ThS₂Cl₂ in C2/m, #12 was studied in ML-r2SCAN + spin-orbit coupling, where its Eg (r2SCAN+SOC) equals 2.2 eV.
Within ML-r2SCAN + spin-orbit coupling, AlAsS₄ in P4̄2c, #112 is found to have an Eg (r2SCAN+SOC) of 2.2 eV.
C14H16Cl2TeS2 in P-1 was studied in ML-r2SCAN + spin-orbit coupling, where its Eg (r2SCAN+SOC) equals 2.4 eV.
KRbNbRhS10 in C2 was studied in ML-r2SCAN + spin-orbit coupling, where its Eg (r2SCAN+SOC) equals 1.7 eV.
Within ML-r2SCAN + spin-orbit coupling, AgSbOS in Pbcm is found to have an Eg (r2SCAN+SOC) of 1.6 eV.
Within ML-r2SCAN + spin-orbit coupling, Bi₁₂H₂₀N₆O₂ in P1̄, #2 is found to have an Eg (r2SCAN+SOC) of 0.7 eV.
Ba₅Sb₃Cl in P6₃/mcm, #193 was studied in ML-r2SCAN + spin-orbit coupling, where its Eg (r2SCAN+SOC) equals 0.6 eV.
Within ML-r2SCAN + spin-orbit coupling, K₃Mg₄Re₁₈S₂₈Cl₁₅ in Imm2, #44 is found to have an Eg (r2SCAN+SOC) of 1.9 eV.
Within ML-r2SCAN + spin-orbit coupling, NaBaLuSi₂O₇ in P2₁/m, #11 is found to have an Eg (r2SCAN+SOC) of 5.2 eV.
CsBiSiO₄ in P2₁/m, #11 was studied in ML-r2SCAN + spin-orbit coupling, where its Eg (r2SCAN+SOC) equals 3.6 eV.
Within ML-r2SCAN + spin-orbit coupling, Nb₃SeBr₆Cl in P3m1, #156 is found to have an Eg (r2SCAN+SOC) of 0.9 eV.
RaMnSnO₃ in C2/m, #12 was studied in ML-r2SCAN + spin-orbit coupling, where its Eg (r2SCAN+SOC) equals 1.1 eV.
SrGe₃Te₄ in P4/mmm, #123 was studied in ML-r2SCAN + spin-orbit coupling, where its Eg (r2SCAN+SOC) equals 0.3 eV.
Ba₂W(AsO₄)₂ in C2/m, #12 was studied in ML-r2SCAN + spin-orbit coupling, where its Eg (r2SCAN+SOC) equals 2.9 eV.
Mg₂InSbO₆ in R3, #146 was studied in ML-r2SCAN + spin-orbit coupling, where its Eg (r2SCAN+SOC) equals 3.1 eV.
Within ML-r2SCAN + spin-orbit coupling, VS₂I₂ in P1̄, #2 is found to have an Eg (r2SCAN+SOC) of 1.2 eV.